Surrogate-model predictions

Fe on Hf's site next to Si on Hf's site in monoclinic HfO2 (P21/c) was studied in ML-predicted HSE06 (remark: shallow levels aren't counted), where its CBM-referenced depth of ε(-3/-4) equals 0.23 eV.